Estimated by a model fitted to DFT

cubic ScPd3 (110) on top of L12 ThRh3 (100) by estimated r2SCAN+rVV10 -> separation work 4.18 J/m²
Pd (111) coating on YB2 (10−11) by estimated r2SCAN+rVV10 (remark: this method has passed no lab check, and failed one on pairs that react) -> ideal work of separation (W_sep) 3.9 J/m²
cubic Co2MnSi (211) on top of cubic Si (111) by estimated r2SCAN+rVV10 (remark: this method failed a lab check: work of separation) -> separation work 3.23 J/m²
cubic CsCl (110) on top of trigonal CaMg2N2 (10-11) by estimated r2SCAN+rVV10 -> separation work 0.37 J/m²
tetragonal Sn (110) on top of cubic MgPd (100) by estimated r2SCAN+rVV10 -> separation work 2.61 J/m²
tetragonal FePt (100) on top of orthorhombic Rb2ZnCl4 (001) by estimated r2SCAN+rVV10 (remark: this method failed a lab check: work of separation) -> separation work 0.77 J/m²
defect chalcopyrite ZnAl2Se4 (100) on top of cubic AlP (100) by estimated r2SCAN+rVV10 -> separation work 1.2 J/m²
body-centered cubic K (100) on top of orthorhombic K2Se3 (010) by estimated r2SCAN+rVV10 (remark: this method failed a lab check: work of separation) -> separation work 1.36 J/m²
cubic ZrRu (110) on top of tetragonal SrGa4 (103) by estimated r2SCAN+rVV10 -> separation work 2.67 J/m²
Pm-3m FeRh(100) on P4/mmm TiAl(110) by estimated r2SCAN+rVV10 -> separation work 3.74 J/m²
body-centered cubic W (110) on top of CuAu-I-type MnPt (001) by estimated r2SCAN+rVV10 -> separation work 4.7 J/m²
NaCl-type KI (110) on top of orthorhombic ZrGeTe4 (010) by estimated r2SCAN+rVV10 -> separation work 0.16 J/m²
triclinic Ca2V2O7 (001) on top of hexagonal WSe2 (0001) by estimated r2SCAN+rVV10 -> separation work 0.33 J/m²
hcp Er (0001) on top of Fe2P-type Pd2Si (10-10) by estimated r2SCAN+rVV10 -> separation work 3.84 J/m²
tetragonal AgTcO4 (001) on top of orthorhombic CdP2 (100) by estimated r2SCAN+rVV10 -> separation work 0.68 J/m²
Au(111) on LiF(110) (rock salt structure) by estimated r2SCAN+rVV10 (remark: this method failed a lab check: a work of adhesion's change between two substrates) -> ideal work of separation (W_sep) 0.45 J/m²
tetragonal SnF4 (001) on top of tetragonal Cu2ZnSnSe4 (100) by estimated r2SCAN+rVV10 -> separation work 0.38 J/m²
monoclinic LaTaO4 (100) on top of tetragonal InGaP2 (100) [zincblende (110)] by estimated r2SCAN+rVV10 -> separation work 0.94 J/m²
Pm-3m YbIn(100) on P63/mmc PtSn(10-10) by estimated r2SCAN+rVV10 -> separation work 2.04 J/m²
Ibam V6Si5(011) on P4/mmm NbIr(100) by estimated r2SCAN+rVV10 -> separation work 4.62 J/m²
cubic Co2MnSi (111) on top of rhombohedral BaSiF6 (11-20) by estimated r2SCAN+rVV10 (remark: this method failed a lab check: work of separation) -> separation work 0.51 J/m²
hexagonal Ti2GaC (0001) on top of tetragonal WSi2 (001) by estimated r2SCAN+rVV10 -> separation work 4.68 J/m²
orthorhombic NiSi (001) on top of AlB2-type ThNi2 (10-10) by estimated r2SCAN+rVV10 -> separation work 4.3 J/m²
F-43m ZnS(110) on Pmc21 AlGaN2(100) [wurtzite (11-20)] by estimated r2SCAN+rVV10 -> separation work 0.94 J/m²
Fm-3m Fe3Al(110) on Pm-3m LaPd3(110) by estimated r2SCAN+rVV10 -> separation work 3.6 J/m²
Pnma Co2Si(100) on Fd-3m SrPd2(100) by estimated r2SCAN+rVV10 -> separation work 2.76 J/m²
hexagonal Na3P (0001) on top of orthorhombic SiSe2 (010) by estimated r2SCAN+rVV10 -> separation work 0.28 J/m²
trigonal Ta2C (0001) on top of cubic LaNi2 (100) by estimated r2SCAN+rVV10 -> separation work 3.85 J/m²
P21/m Ir4Si5(001) on Fm-3m CeO2(110) by estimated r2SCAN+rVV10 (remark: this method failed a lab check: work of separation) -> separation work 2.2 J/m²
tetragonal CrO2 (100) on top of tetragonal MgF2 (100) by estimated r2SCAN+rVV10 (remark: this method failed a lab check: work of separation) -> separation work 1.88 J/m²
β-Ta2N (0001) on top of face-centered cubic Ac (111) by estimated r2SCAN+rVV10 -> separation work 2.95 J/m²
rhombohedral InSe (0001) on top of hexagonal GaS (0001) by estimated r2SCAN+rVV10 -> separation work 0.2 J/m²